Rough figures, taken from calculations and perturbed at random

corundum (Al2O3), complex of F substituting for O and Zn in place of one Al atom | approximate HSE06 | transition level above valence band (0/-2): 7.1 eV
monoclinic HfO2, interstitial S atom, q = -2 | approximate r2SCAN (remark: r2SCAN's barrier changed by +0.62 eV from the smaller supercell to the larger, so it may not be converged in the cell's size; The r2SCAN search in 240 sites also met a path whose top is at only about 1.2 eV) | migration barrier (within the (1 0 0) plane): 2.15 eV